Approximate values from a learned model for known or invented materials.

| compound | method | remark | work of separation [J/m²] |
|---|---|---|---|
| Ir(111) on MoN-ended MoN(11−20) (δ-MoN structure) | ML-r²SCAN+rVV10 | this method failed a lab check | 4.17 |
| Zn(0001) in contact with Li$_2$CO$_3$(001) (zabuyelite structure) | ML-r²SCAN+rVV10 | this method failed a lab check | 0.34 |
| CoAl(110) in contact with SiO$_2$(001) (α-cristobalite structure) | ML-r²SCAN+rVV10 | this method failed a lab check | 1.96 |
| Au(001) in contact with AlF$_3$(11$\bar{2}$0) (rhombohedral trifluoride structure) | ML-r²SCAN+rVV10 | this method failed a lab check | 0.26 |
| Co(0001) on N-ended Ta2N(−12−11) (ε-Fe2N structure) | ML-r²SCAN+rVV10 | this method failed a lab check | 3.65 |
| Ag(001) on Si-ended RuSi(111) (caesium chloride structure) | ML-r²SCAN+rVV10 | this method failed a lab check | 2.21 |
| Zr(0001) on TaN(001) (rock salt structure) | ML-r²SCAN+rVV10 | this method failed a lab check | 3.61 |
| CuPd(110) in contact with Na$_2$O(110) (antifluorite structure) | ML-r²SCAN+rVV10 | this method failed a lab check | 1.23 |
| Ga(010) in contact with Ta-terminated Ta$_2$N(0001) (ε-Fe2N structure) | ML-r²SCAN+rVV10 | this method failed a lab check | 3.89 |
| Rh(111) in contact with Ti-terminated CaTiO$_3$(010) (orthorhombic perovskite structure) | ML-r²SCAN+rVV10 | this method failed a lab check | 1.66 |
| Cu(111) on Nb-ended Nb2AlC(0001) (211 MAX structure) | ML-r²SCAN+rVV10 | this method failed a lab check | 4.31 |
| Pb(111) in contact with Ti-terminated Ti$_2$GaC(0001) (211 MAX structure) | ML-r²SCAN+rVV10 | this method failed a lab check | 2.79 |